Surrogate-model predictions

surrogate r2SCAN+rVV10 gives SnF3 (110) grown on AgGaTe2 (110) an ideal work of separation of 0.36 J/m2.
surrogate r2SCAN+rVV10 gives TaN (10-10) (P-6m2) grown on La2BiO2 (103) an ideal work of separation of 1.24 J/m2.
surrogate r2SCAN+rVV10 gives hexagonal Co (10-10) grown on ferroelectric orthorhombic HfO2 (100) (remark: this method failed a lab check: work of separation) an ideal work of separation of 1.6 J/m2.
surrogate r2SCAN+rVV10 predicts that Cmc21 Si2N2O(010) on P63mc AlN(10-10) has an ideal work of separation of 3.93 J/m2.